crystal; space group; functional; Δn at 589 nm
orthorhombic BaK2Br4; Pbam; ML-r²SCAN+rVV10 shifted to the HSE06 gap; 0.0147
monoclinic selenium(II) bromide; C2/m; ML-r²SCAN+rVV10 shifted to the HSE06 gap; 1.56
monoclinic CsPTe3; C2/c; ML-r²SCAN+rVV10 shifted to the HSE06 gap; 0.79
rhombohedral C12H36Cl3CrO6W6; R-3; ML-r²SCAN+rVV10 shifted to the HSE06 gap; 0.044
orthorhombic Ca9Li2SiO12; Pcca; ML-r²SCAN shifted to the HSE06 gap; 0.0057
triclinic C15H12N2O; P-1; ML-r²SCAN+rVV10 shifted to the HSE06 gap; 0.57
orthorhombic Zn3BaF6; Cmmm; ML-r²SCAN shifted to the HSE06 gap; 0.085
tetragonal NpCu2CeSe2S2; P4mm; ML-r²SCAN shifted to the HSE06 gap; 0.30
monoclinic Cd2Sr5As4O2; C2/m; ML-r²SCAN+rVV10 shifted to the HSE06 gap; 0.43
monoclinic BiBa4SbI2; P2/m; ML-r²SCAN+rVV10 shifted to the HSE06 gap; 0.124
triclinic Fe2Mn6Ca7SrO23; P1; ML-r²SCAN+U shifted to the HSE06 gap; 0.163
monoclinic C2H12FeN2O11P3; Cc; ML-r²SCAN+rVV10 shifted to the HSE06 gap; 0.039
monoclinic UNa2Cu2S6; C2/m; ML-r²SCAN shifted to the HSE06 gap; 1.18
Cu2Ni2O5; Pna21; ML-r²SCAN+U shifted to the HSE06 gap; 0.75
triclinic Al3Sm3S2OF12; P1; ML-r²SCAN+rVV10 shifted to the HSE06 gap; 0.113
LiLa3AgSb3S10; P-1; ML-r²SCAN shifted to the HSE06 gap; 0.204
rhombohedral ScRbSe2; R-3m; ML-r²SCAN+rVV10 shifted to the HSE06 gap; 0.232
orthorhombic C4H3CuCl2N2; Pna21; ML-r²SCAN+rVV10 shifted to the HSE06 gap; 0.60
Cs2Li21Ag7Hg3Br36; Pmn21; ML-r²SCAN+rVV10 shifted to the HSE06 gap; 0.0251
monoclinic BaNa4Cl6; P21/m; ML-r²SCAN+rVV10 shifted to the HSE06 gap; 0.0119
trigonal CoZnSrF6; P312; ML-r²SCAN+U shifted to the HSE06 gap; 0.0110
orthorhombic Ba5Nb2O11; Cmcm; ML-r²SCAN shifted to the HSE06 gap; 0.036
triclinic Fe2SrF8; P-1; ML-r²SCAN+U shifted to the HSE06 gap; 0.044
trigonal CoLaTeO6; P312; ML-r²SCAN+U shifted to the HSE06 gap; 0.081
monoclinic Mg5BaS6; C2/m; ML-r²SCAN+rVV10 shifted to the HSE06 gap; 0.0224
monoclinic CdPbI2Br2; C2/m; ML-r²SCAN+rVV10 shifted to the HSE06 gap; 0.114
monoclinic Au3La3SeO8; Cm; ML-r²SCAN shifted to the HSE06 gap; 0.33
triclinic ZnSb3Nb6O24; P1; ML-r²SCAN+U shifted to the HSE06 gap; 0.250
orthorhombic cupric selenate; Pnma; ML-r²SCAN+U shifted to the HSE06 gap; 0.054
monoclinic In2TlLi3O6; C2/m; ML-r²SCAN+U shifted to the HSE06 gap; 0.065
RbS2IO8; C2/m; ML-r²SCAN shifted to the HSE06 gap; 0.28
Ge7H9FO3; P212121; ML-r²SCAN+rVV10 shifted to the HSE06 gap; 0.068